Sr2CoAl8 in P4/mmm by ML-r2SCAN -> predicted bandgap energy 0.00 eV
Cs2SnPtCl6 in Fm-3m, (111) surface by ML-r2SCAN -> IP 5.08 eV
Bi2NiYO6 in R3 by ML-r²SCAN+U -> shear elastic modulus 43.6 GPa
ordered K0.75Li0.25NbO3 in P4mm by ML-r2SCAN (remark: without LO-TO splitting) -> highest optical phonon frequency at Γ 890 cm⁻¹
Co3Ir7 in C2/m by ML-r2SCAN -> formation energy 0.04 eV/atom
ordered Cs0.375Rb0.625H in R-3m by ML-r2SCAN -> optical dielectric constant calculated with r2SCAN 2.76
NiTiO3 in R-3, (0001) surface, from the bulk band edges by ML-r²SCAN+U -> IP 5.78 eV
HfVSc in Fmmm, (301) surface by ML-r2SCAN -> work function φ 3.54 eV